{"compound": "ruthenium(0001) bonded to TiAl-terminated Ti3AlC(001) (antiperovskite structure)", "method": "ML-r2SCAN+rVV10", "remark": "this method failed a lab check", "work of separation [J/m²]": 4.39}
{"compound": "Lu2Y2BC3", "space_group": "#3", "method": "ML-r2SCAN", "shear modulus [GPa]": 53}
{"compound": "AgCs2PO4", "space_group": "#1", "method": "ML-r2SCAN", "mean electron effective mass [m_e]": 0.64}
{"compound": "antimony telluride (0001) [R-3m] covered by TaNi2(001) [I4/mmm]", "method": "ML-r2SCAN+rVV10 with HSE06 band edges", "remark": "this method failed a lab check", "electron barrier [eV]": -0.15}
{"compound": "(100) GaTa4B surface", "space_group": "#63", "method": "ML-r2SCAN", "surface energy [J/m2]": 2.86}
{"compound": "film of HfGe on AlGaN2(10-10)", "method": "ML-r2SCAN with HSE06 band edges", "remark": "this method failed a lab check", "electron barrier [eV]": 1.47}
{"compound": "a-Zr-Si-Nb-O (cation ratio Zr:Si:Nb = 73:14:13)", "method": "ML-r2SCAN+rVV10", "remark": "a learned potential made the glass", "density [g/cm³]": 4.97}
{"compound": "MoPd3Pt3", "space_group": "P63/m", "method": "ML-r2SCAN", "formation energy [eV/atom]": -0.19}